SSb2Sr4 (Pbam, no. 55) by ML-HSE06 with spin-orbit coupling where it matters, over all directions → electron effective mass 0.30 m_e
Cs2S8SbSi (Imm2, no. 44) by ML-r²SCAN+rVV10 → electron effective mass 2.47 m_e
H9Ir2K3 (P63/mmc, no. 194) by ML-r²SCAN+rVV10 → electron effective mass 1.13 m_e
AlCd2InLi2Te6 (Pc, no. 7) by ML-r²SCAN → electron effective mass 0.241 m_e
SrMn2O(PO4)2 (C2) by ML-r²SCAN+U → electron effective mass 2.9 m_e
GdBiMo4O15 (F-43c) by ML-r²SCAN → electron effective mass 3.5 m_e
Ag2CdGa2S8Zn3 (Pmn21, no. 31) by ML-r²SCAN → electron effective mass 0.206 m_e
O5SiSnSr (P212121, no. 19), carriers: electrons by ML-HSE06 with spin-orbit coupling where it matters, over all directions → electron effective mass 0.44 m_e
Br6GdRb3 (C2, no. 5) by ML-r²SCAN+rVV10 → electron effective mass 38 m_e
AgAl2AsTe2 (I-4m2, no. 119) by ML-r²SCAN+rVV10 → electron effective mass 0.251 m_e
BiTa3O9 (P21/m) by ML-r²SCAN, without spin-orbit coupling, over all directions → electron effective mass 1.30 m_e
AgGaO4Pd (Imma, no. 74) by ML-r²SCAN+U → electron effective mass 0.60 m_e
Al2CdTe2O2 (I-4) by ML-HSE06 with spin-orbit coupling where it matters, over all directions → electron effective mass 0.260 m_e
AgNa5O5Sn (Pmm2, no. 25) by ML-r²SCAN → electron effective mass 0.54 m_e
O7Pt2Y2 (Pnma, no. 62) by ML-r²SCAN → electron effective mass 1.63 m_e
Ag3Br15PbS3Sr8 (Cc, no. 9) by ML-r²SCAN+rVV10 → electron effective mass 1.15 m_e